Task: estimate the ML-r2SCAN+rVV10 result for NaTi3Sb5 (P6/mmm).
Answer: G 17.7 GPa

Q: What does ML-r2SCAN meta-GGA give for Pb2Mo2O3(O2)4·3H2O (P-1)?
A: The G is 18.2 GPa.

Q: What does ML-r2SCAN meta-GGA give for rhombohedral hafnium tin carbide (HfSn2C) (R-3m, rhombohedral)?
A: The G is 38.3 GPa.

Task: estimate the ML-r2SCAN meta-GGA result for tetragonal titanium iron zinc carbide (Ti2FeZnC) (P4/mmm, tetragonal).
Answer: G 98 GPa

Q: What does ML-r2SCAN meta-GGA give for MgSc3Mn3Zn2Au6 (R-3m)?
A: The G is 30.4 GPa.

Task: estimate the ML-r2SCAN meta-GGA result for rhombohedral NaO12V3Zr2 (R-3c, rhombohedral).
Answer: G 33.0 GPa

Q: What does ML-r2SCAN meta-GGA give for rhombohedral Ti-Rh-Zn compound Ti5Rh4Zn (R32, rhombohedral)?
A: The G is 54 GPa.

Task: estimate the ML-r2SCAN+U result for LiMn4FeCr2O12 (P1).
Answer: G 80 GPa